BaSrCaAgMo2Pd in P4mm, No. 99 / ML-r2SCAN meta-GGA / ωp: 3.09 eV
Sb3Tl on amorphous ZrO2 / ML-r2SCAN meta-GGA (remark: a learned potential made the glass) / W_sep (unrelaxed): 0.34 J/m2
Sr2Mn3O8 in C2/m, (100) surface, from the bulk band edges / ML-HSE06 hybrid DFT / VBM depth below vacuum: 2.97 eV
ThRu2Ga2 in Fddd, No. 70, (101) facet / ML-r2SCAN meta-GGA / surface energy σ: 1.40 J/m2
Mg4Cd7Te2Se2S8 in I4, No. 79, Vac_Se / ML-HSE06 hybrid DFT (remark: further charges may be stable) / trap level Et − Ev (0/-): 1.49 eV
Ti12Ir3Rh3Pb6Au2 in I4/mmm, No. 139 / ML-r2SCAN meta-GGA / B0: 96 GPa
La2MgZn4Si3 in P-4m2, No. 115 / ML-r2SCAN meta-GGA / ωp: 2.90 eV
LaVO4 in I41/a, No. 88, Va_O⁰, O-rich limit / ML-r2SCANh / energy of formation: 5.28 eV
V6Mo3C8 in P63/mcm, No. 193 / ML-r2SCAN+rVV10 / formation enthalpy: -0.43 eV/atom
Y8GeSe4S3 in R-3m, No. 166 / ML-r2SCAN meta-GGA / bulk resistivity at room temperature: 35.9 μΩ-cm
NaKGa2Te3 in C2/m, No. 12, temperature: 300 / ML-r2SCAN+rVV10 / r2SCAN-BTE orientationally averaged lattice thermal conductivity at room temperature in the isotopically pure limit: 0.96 W/(m K)
W(100)/ML α-In2Se3 (tetrahedral In down) junction / ML-r2SCAN+rVV10 with HSE06 band edges (remark: this method failed a lab check) / n-type Schottky barrier height: 0.40 eV
BiInSe3 in P21/m, No. 11, O_i / an ML model of the study of a defect (r2SCAN+rVV10, against HSE06's band edges) (remark: further charges may be stable) / mid-gap defect formation energy in the most favourable chemical-potential limit: 1.13 eV
MgPtIn2O6 in R-3, No. 148, at T = 300 K / ML-r2SCAN meta-GGA / κL (isotopically pure): 11.4 W/(m K)
a-SiO2/a-HfO2 (oxide layer: 75% Sr + 25% U) / ML-r2SCAN meta-GGA (remark: a learned potential made the glass; this method failed a lab check; the HfO2 is largely crystalline) / ΔVT: -0.749 V
SrEuMgWO6 in F-43m, No. 216 / ML-HSE06 hybrid DFT / predicted band gap: 1.33 eV